Estimated by a model fitted to DFT

a BaMoO₃(110)/perovskite CaSnO₃(001) stack was studied in surrogate r2SCAN+rVV10 (remark: this method failed a lab check: work of separation), where its interface separation energy equals 2.9 J/m^2.

Within surrogate r2SCAN+rVV10, a Zr₂Se(010)/Re(0001) stack is found to have an interface separation energy of 3.6 J/m^2.

Fm-3m Tl2PtCl6(111) on Fm-3m CaF2(111) was studied in surrogate r2SCAN+rVV10, where its interface separation energy equals 0.3 J/m^2.

Within surrogate r2SCAN+rVV10, a ZrSiS(001)/cubic GaN(100) stack (remark: this method failed a lab check: work of separation) is found to have an interface separation energy of 1.4 J/m^2.

the Si-ended 312 MAX-structured Ti₃SiC₂(0001)/Ga(010) interface was studied in surrogate r2SCAN+rVV10 (remark: this method has passed no lab check, and failed one on pairs that react), where its work of interfacial separation per unit area equals 2.1 J/m^2.

a fcc Co(100)/La₄Ti₃O₁₂(101̄4) stack was studied in surrogate r2SCAN+rVV10 (remark: this method failed a lab check: work of separation), where its interface separation energy equals 1.1 J/m^2.

Pm-3m AuZn(111) on P6/mmm YCo5(0001) was studied in surrogate r2SCAN+rVV10, where its interface separation energy equals 3.5 J/m^2.

Within surrogate r2SCAN+rVV10, a K₂Se₃(110)/SnS₂(0001) stack is found to have an interface separation energy of 0.3 J/m^2.

an Ar(111)/RbHoS₂(0001) stack was studied in surrogate r2SCAN+rVV10, where its interface separation energy equals 0.1 J/m^2.

Within surrogate r2SCAN+rVV10, Pnma Ni2Si(100) on Pm-3m Ti3InN(111) is found to have an interface separation energy of 4 J/m^2.

the antifluorite-structured Na₂O(111)/Au(001) interface was studied in surrogate r2SCAN+rVV10 (remark: this method failed a lab check: a work of adhesion's change between two substrates), where its work of interfacial separation per unit area equals 0.7 J/m^2.

a LaZn₅(101̄0)/Fe₃Al₂Si₄(001) stack was studied in surrogate r2SCAN+rVV10, where its interface separation energy equals 2.9 J/m^2.

Within surrogate r2SCAN+rVV10, P63/mmc AlTi4N3(0001) on Pm-3m ThTe(110) is found to have an interface separation energy of 2.7 J/m^2.

a fcc Co(100)/In₆WO₁₂(123̄1̄) stack was studied in surrogate r2SCAN+rVV10 (remark: this method failed a lab check: work of separation), where its interface separation energy equals 1.9 J/m^2.

an AuSn₄(001)/LaSn₃(111) stack was studied in surrogate r2SCAN+rVV10, where its interface separation energy equals 1.2 J/m^2.

Within surrogate r2SCAN+rVV10, a FeSi(110)/ZnGeP₂(110) stack is found to have an interface separation energy of 2.1 J/m^2.